Approximate values from a learned model

Calculations on the (111) surface of Al₁₁Ir₇Pt₃ (space group Cmmm) with an ML model of the study of adsorption in HSE06 (starting from r²SCAN+rVV10's structures) yield a HSE06-calculated sulfur adsorption energy ΔE_S of -1.64 eV.
Calculations on the (201) surface of Ta₄O₅ (space group P4₂/nmc) with an ML model of the study of adsorption in HSE06+D4 (starting from r²SCAN's structures) yield a hydrogen adsorption energy E_ads at the HSE06-D4 level of -1.08 eV.
Calculations on the (112) surface of Ca₄TeGa₂Sn (space group P4/mmm) with ML-RPBE yield a H adsorption energy (RPBE) of -0.28 eV.
Calculations on the (100) surface of La₆Si₇Br₃ (space group Pmmn) with ML-RPBE yield a H adsorption energy (RPBE) of -0.35 eV.
With ML-BEEF-vdW, on RPBE's structures, we obtain for the (001) surface of Ca3ZnGa3Si2Rh (space group I4/m) a N adsorption energy (BEEF-vdW) of -0.51 eV.
Calculations on the (110) surface of BiY₃Te₂ (space group C2/m) with ML-RPBE yield a S adsorption energy (RPBE) of -2.38 eV.
With ML-r2SCAN meta-GGA, we obtain for the (101̄) surface of Pa₃Te₄ (space group P1̄) an energy of hydrogen adsorption with the regularized-restored SCAN (r²SCAN) functional of -0.32 eV.
Calculations on the (001) surface of AlNaSi (space group P4/nmm) with an ML model of the study of adsorption in HSE06+D4 (starting from r²SCAN's structures) yield a hydrogen adsorption energy E_ads at the HSE06-D4 level of 0.48 eV.
With an ML model of the study of adsorption in HSE06 (starting from r²SCAN's structures), we obtain for the (001) surface of Sn₅Ag₃Sr₂ (space group Ibam) a HSE06-calculated sulfur adsorption energy ΔE_S of -1.00 eV.
Calculations on the (120) surface of Zn2In4SnGeN8 (space group Pna21) with ML-RPBE yield a N adsorption energy (RPBE) of 1.75 eV.
Calculations on the (010) surface of W₄InMg₂CuO₁₆ (space group P2/c) with an ML model of the study of adsorption in HSE06 (starting from r²SCAN's structures) yield a HSE06-calculated sulfur adsorption energy ΔE_S of 0.73 eV.
Calculations on the (110) surface of BaSrB12 (space group Fm-3m) with ML-RPBE yield a N adsorption energy (RPBE) of -0.96 eV.
With ML-RPBE, we obtain for the (110) surface of Al₂Zn₃Ge₃O₁₂ (space group Ia3̄d) a N adsorption energy (RPBE) of 1.99 eV.
With ML-r2SCAN meta-GGA, we obtain for the (001) surface of HfLaSb (space group P4/nmm) an energy of hydrogen adsorption with the regularized-restored SCAN (r²SCAN) functional of -0.36 eV.
With ML-RPBE, we obtain for the (10-1) surface of Ca2BN (space group P21/c) a H adsorption energy (RPBE) of -0.64 eV.
With ML-r2SCAN meta-GGA, we obtain for the (201) surface of Tc2FeGa3 (space group P4/mmm) a *CH₃ adsorption energy ΔE from r2SCAN of 0.51 eV.
Calculations on the (100) surface of Cu₃La₂As₅ (space group P4̄m2) with an ML model of the study of adsorption in HSE06 (starting from r²SCAN's structures) yield a HSE06-calculated sulfur adsorption energy ΔE_S of -1.41 eV.
With ML-r2SCAN meta-GGA, we obtain for the (100) surface of PdIrSc₂ (space group P4/mmm) a *H₂O adsorption energy ΔE from r2SCAN of -0.95 eV.
Calculations on the (001) surface of Cr₂SrSi (space group Pmmn) with an ML model of the study of adsorption in HSE06+D4 (starting from r²SCAN's structures) yield a hydrogen adsorption energy E_ads at the HSE06-D4 level of -0.62 eV.
Calculations on the (120) surface of GeAs₂Se₄ (space group P4₂/m) with an ML model of the study of adsorption in HSE06 (starting from r²SCAN+rVV10's structures) yield a HSE06-calculated hydrogen adsorption energy ΔE_H of 0.56 eV.
Calculations on the (101) surface of Li3SbTe4 (space group I-42m) with an ML model of the study of adsorption in HSE06+D4 (starting from r²SCAN+rVV10's structures) yield a hydrogen adsorption energy E_ads at the HSE06-D4 level of 0.33 eV.
With ML-r2SCAN meta-GGA, we obtain for the (21-31) surface of Cu2SbTe2 (space group R-3m) an energy of hydrogen adsorption with the regularized-restored SCAN (r²SCAN) functional of 0.26 eV.
Calculations on the (114) surface of PdMgCaGe₂ (space group I4̄m2) with ML-RPBE yield a ΔE_ads(NH₂) at the RPBE level of -0.40 eV.
With ML-RPBE, we obtain for the (100) surface of BiPdSbGe (space group P4/mmm) an O adsorption energy (RPBE) of 0.67 eV.